Values estimated by a neural network for real and hypothetical materials (not simulated directly)

amorphous In71Si16Ga13 oxide; ML-r2SCAN+rVV10 (remark: a learned potential made the glass); average cation coordination: 5.23
a-Al0.85La0.11Ba0.04Ox; ML-r2SCAN+rVV10 (remark: a learned potential made the glass); average cation coordination: 4.92
a-GeZrOx (Ge:Zr = 97:3); ML-r2SCAN+rVV10 (remark: a learned potential made the glass); average cation coordination: 4.10
a-Ti0.8Mg0.2Ox; ML-r2SCAN+rVV10 (remark: a learned potential made the glass); average cation coordination: 5.58
a-Ti0.52Sr0.33Ta0.15Ox; ML-r2SCAN+rVV10 (remark: a learned potential made the glass); average cation coordination: 6.14
amorphous Sn68Si21Ge11 oxide; ML-r2SCAN+rVV10 (remark: a learned potential made the glass); average cation coordination: 5.26
a-Zn0.69W0.16Ge0.15Ox; ML-r2SCAN+rVV10 (remark: a learned potential made the glass); average cation coordination: 4.45
amorphous Fe93Si7 oxynitride with 27% N; ML-r2SCAN+rVV10 (remark: a learned potential made the glass); average cation coordination: 4.65
amorphous La42Al28Zr20Hf10 oxide; ML-r2SCAN+rVV10 (remark: a learned potential made the glass); average cation coordination: 6.05
a-Ga0.74Si0.26Ox; ML-r2SCAN+rVV10 (remark: a learned potential made the glass); average cation coordination: 4.39
a-Ga0.54B0.32La0.09Zr0.05Ox; ML-r2SCAN+rVV10 (remark: a learned potential made the glass); average cation coordination: 4.48
melt-quenched amorphous silicon aluminum oxynitride (Al/(Si+Al) = 0.45, N/(N+O) = 0.5); ML-r2SCAN+rVV10 (remark: a learned potential made the glass); average cation coordination: 4.13
amorphous Si64Ba20Al16 oxynitride with 10% N; ML-r2SCAN+rVV10 (remark: a learned potential made the glass); average cation coordination: 4.74
melt-quenched amorphous aluminum zirconium hafnium oxynitride (Hf/(Al+Zr+Hf) = 0.17, Zr/(Al+Zr+Hf) = 0.16, N/(N+O) = 0.05); ML-r2SCAN+rVV10 (remark: a learned potential made the glass); average cation coordination: 5.16
a-Hf0.38Ta0.33Al0.29Ox; ML-r2SCAN+rVV10 (remark: a learned potential made the glass); average cation coordination: 5.69
a-Mg0.44Zr0.39Ge0.17Ox; ML-r2SCAN+rVV10 (remark: a learned potential made the glass); average cation coordination: 5.43
a-Ga0.76Ta0.19Zn0.05Ox; ML-r2SCAN+rVV10 (remark: a learned potential made the glass); average cation coordination: 4.78
amorphous Te47Al45Hf8 oxide; ML-r2SCAN+rVV10 (remark: a learned potential made the glass); average cation coordination: 4.36
amorphous Si59Ca21Mg10B10 oxynitride with 33% N; ML-r2SCAN+rVV10 (remark: a learned potential made the glass); average cation coordination: 4.39
a-Al0.47Si0.43Hf0.1Ox; ML-r2SCAN+rVV10 (remark: a learned potential made the glass); average cation coordination: 4.40
a-Ta0.81Si0.19Ox; ML-r2SCAN+rVV10 (remark: a learned potential made the glass); average cation coordination: 5.24
a-Ta0.49Ti0.32Zr0.19Ox; ML-r2SCAN+rVV10 (remark: a learned potential made the glass); average cation coordination: 5.82
a-Hf0.7La0.21Sr0.09Ox; ML-r2SCAN+rVV10 (remark: a learned potential made the glass); average cation coordination: 6.48
amorphous boron silicon oxynitride (B0.86Si0.14O0.785N0.523); ML-r2SCAN+rVV10 (remark: a learned potential made the glass); average cation coordination: 3.41
amorphous Zn66Sn24Ga10 oxide; ML-r2SCAN+rVV10 (remark: a learned potential made the glass); average cation coordination: 4.69
amorphous Zr61Hf21Si18 oxide; ML-r2SCAN+rVV10 (remark: a learned potential made the glass); average cation coordination: 6.01
amorphous Te50Hf43Co7 oxide; ML-r2SCAN+rVV10 (remark: a learned potential made the glass); average cation coordination: 5.00
amorphous calcium aluminum yttrium oxynitride (Ca0.5Al0.31Y0.19O0.94N0.206); ML-r2SCAN+rVV10 (remark: a learned potential made the glass); average cation coordination: 5.10
amorphous indium gallium zinc oxide (Ga/(In+Ga+Zn) = 0.22, Zn/(In+Ga+Zn) = 0.2); ML-r2SCAN+rVV10 (remark: a learned potential made the glass); average cation coordination: 5.11
amorphous Nb43Zr20W19Ti18 oxide; ML-r2SCAN+rVV10 (remark: a learned potential made the glass); average cation coordination: 5.63
a-Hf0.63Si0.16Zr0.12Al0.09Ox; ML-r2SCAN+rVV10 (remark: a learned potential made the glass); average cation coordination: 5.84
a-Hf0.62B0.29Sr0.09Ox; ML-r2SCAN+rVV10 (remark: a learned potential made the glass); average cation coordination: 5.64